Surrogate-model predictions

According to ML-predicted r2SCAN+rVV10, B2 YAg(110)/WC-type ZrTe(10-11) has a work of separation (WoS) of 2.24 J/m².

According to ML-predicted r2SCAN+rVV10, Pm-3m TmIn3(100) on I-42m Cu2CdSiTe4(001) (remark: this method failed a lab check: work of separation) has a work of separation (WoS) of 1.31 J/m².

According to ML-predicted r2SCAN+rVV10, Pnma Ni2Si(001) on Fm-3m ZrB12(100) has a work of separation (WoS) of 3.47 J/m².

According to ML-predicted r2SCAN+rVV10, bcc Na(110)/tetragonal BaNb4O6(001) has a work of separation (WoS) of 1.17 J/m².